Surrogate-model predictions for possibly hypothetical materials (not first-principles results).

With ML-HSE06+D3, we obtain for Mg5MnV2O8 (I212121) an ε_∞ of 3.72. With ML-r2SCAN, we obtain for Nd4O5Se (P-3m1) an optical dielectric constant calculated with r2SCAN of 4.94. Calculations on VMo31O48 (R3) with ML-HSE06 yield an ε_∞ of 6.55. With ML-r2SCAN, we obtain for CsKFe(CN)4 (Pcca) an ε_∞ of 2.64. Calculations on Mg2In2Se5 (P-3m1) with ML-HSE06 yield an ε_∞ of 6.12. Calculations on Al15Sn8SbO32 (P1) with ML-HSE06 yield an ε_∞ of 3.45. Calculations on CaAl4Se7 (Pmn21) with ML-HSE06 yield an ε_∞ of 4.77. Calculations on Sc5GaPdC2O14 (C2/c) with ML-r2SCAN yield an ε_∞ of 4.53. With ML-HSE06, we obtain for KNdSe2 (R-3m) an ε_∞ of 5.00. Calculations on RhSBr (Pnma) with ML-HSE06 yield an ε_∞ of 8.3. Calculations on Be8Zn4Se9S3 (P21/m) with ML-r2SCAN yield an optical dielectric constant calculated with r2SCAN of 5.61. Calculations on NiFeAlO4 (P4122) with ML-r²SCAN+U and HSE06 yield an ε_∞ of 4.20. Calculations on BeS (beryllium sulfide) (P23) with ML-r2SCAN yield an optical dielectric constant calculated with r2SCAN of 4.98. With ML-r2SCAN, we obtain for MgCd4Se5 (I-4) an optical dielectric constant calculated with r2SCAN of 5.89. With ML-HSE06, we obtain for CaCu3Mn4O12 (Im-3) an ε_∞ of 8.1. Calculations on Cd4CaO5 (R-3m) with ML-PBE0 yield an ε_∞ of 4.58.